# Surrogate-model predictions

ML-DD-RSH-CAM run on Ag1 Cd1 Cu1 Si1 Te4 in I-4, No. 82, Sr incorporated on the Ag sublattice (Sr(Ag)) (remark: further charges may be stable) finished: (+/0) level relative to the valence band maximum = 1.3 eV
ML-r2SCAN+rVV10 run on Ag1 Ge1 La3 Te7 in P63, No. 173 finished: effective mass of electrons = 0.6 mₑ
ML-r2SCAN+U and HSE06 run on Cr2Sn3I12 in P21/c finished: static dielectric constant κ = 14
ML-r2SCAN+rVV10 run on single-layer h-BN/Pt(111) interface finished: unrelaxed work of adhesion = 0.5 J m-2